Properties predicted by machine learning.

| Crystal | Space group | Case | Method | Remark | Result |
|---|---|---|---|---|---|
| (116)-oriented YRuPtSi2 surface | I-4m2 | - | an ML model of the study of adsorption in HSE06 (starting from r2SCAN's structures) | - | adsorption energy of H by HSE06 -0.69 eV |
| Zn5Si15Pd18Pt6Au4 | P-1 | - | ML-r2SCAN meta-GGA | - | bulk modulus 165 GPa |
| PtGeSe | Pca21 | substitutional phosphorus on the selenium site | ML-r2SCAN with HSE06 band edges | further charges may be stable | transition level above valence band (0/-1) 0.00 eV |
| CaMgMn2Fe16Cu2 | R3m | - | ML-r2SCAN meta-GGA | - | bulk modulus 115 GPa |